Estimated by a model fitted to DFT

zinc-blende silicon carbide, Hf–Co defect pair (Hf<sub>C</sub>–Co<sub>Si</sub>) by ML-DFT-HSE06 (remark: shallow levels aren't counted) -> trap level E<sub>t</sub> − E<sub>v</sub> (0/−) 2.02 eV
wurtzite GaN (P63mc), Mg on Ga's site next to Nb on Ga's site by estimated DFT-HSE06 (remark: shallow levels aren't counted) -> trap level E<sub>t</sub> − E<sub>v</sub> (+/0) 2.54 eV